Estimated by a model fitted to DFT

Within ML-estimated HSE06, germanium substituting for hafnium next to a hydrogen interstitial in Hf0.5Zr0.5O2 in hafnia's polar orthorhombic form, with Hf and Zr in alternate (001) planes is found to have a binding energy of the neutral pair of 1.33 eV.
Within ML-estimated HSE06, the Ta_Hf-C_i complex in ferroelectric orthorhombic HfO2 (remark: shallow levels aren't counted) is found to have a ε(-1/-2) above the valence band maximum of 5 eV.